According to ML-DFT-r2SCAN, Hf5Ga3 on GaSb(110) has an interface energy of 0.55 J/m².
According to ML-DFT-r2SCAN, ZrNi deposited on ZnTe(001) has an interface energy of 0.29 J/m².
At the ML-DFT-r2SCAN level, AuCu₃ deposited on 4H-SiC(0001̄) shows an interface energy of 1.63 J/m².
At the ML-DFT-r2SCAN level, TiB₂ deposited on Si(100), with Zn segregation shows an interface energy of 2.18 J/m².
According to ML-DFT-r2SCAN, Pd₃Sn deposited on SiGe(110) has an interface energy of 0.08 J/m².
At the ML-DFT-r2SCAN level, Tl deposited on 3C-SiC(110) shows an interface energy of 2.50 J/m².
At the ML-DFT-r2SCAN level, TiRu deposited on ZnS(110) shows an interface energy of 0.93 J/m².
According to ML-DFT-r2SCAN, WIr on H-terminated diamond(001) has an interface energy of 3.20 J/m².
At the ML-DFT-r2SCAN level, V3Pd on GaSb(110) shows an interface energy of 0.61 J/m².
According to ML-DFT-r2SCAN, Ti₄P₃ deposited on H-terminated diamond(110) has an interface energy of 0.90 J/m².
At the ML-DFT-r2SCAN level, VSi₂ deposited on InGaAs₂(110) shows an interface energy of 1.62 J/m².
At the ML-DFT-r2SCAN level, Hf₃Si₂ deposited on GaP(110) shows an interface energy of 0.60 J/m².
At the ML-DFT-r2SCAN level, Zr₅Si₃ deposited on Ga₂AsP(110) shows an interface energy of 0.25 J/m².
According to ML-DFT-r2SCAN, YGa₂ deposited on Si(111) has an interface energy of 0.52 J/m².
According to ML-DFT-r2SCAN, MoN deposited on AlAs(001) has an interface energy of -2.91 J/m².
At the ML-DFT-r2SCAN level, CaAl₂ deposited on β-Ga₂O₃(001) shows an interface energy of -2.80 J/m².
According to ML-DFT-r2SCAN, CaAu₅ deposited on c-BN(110) has an interface energy of 3.12 J/m².
At the ML-DFT-r2SCAN level, ScZn12 on Cd2SeTe(001) shows an interface energy of 0.31 J/m².
At the ML-DFT-r2SCAN level, Ti2Ga on BeTe(110) shows an interface energy of 0.69 J/m².
At the ML-DFT-r2SCAN level, BeAu deposited on Si(111) shows an interface energy of 0.65 J/m².
At the ML-DFT-r2SCAN level, Hf₃Ge₂ deposited on H-terminated diamond(111) shows an interface energy of 0.76 J/m².
At the ML-DFT-r2SCAN level, Hf3Ge2 on 6H-SiC(000-1) shows an interface energy of 1.78 J/m².
According to ML-DFT-r2SCAN, Fe₃Si deposited on CdS(101̄0) has an interface energy of 1.87 J/m².
At the ML-DFT-r2SCAN level, Ti₃Cu₄ deposited on ZnS(110) shows an interface energy of -0.43 J/m².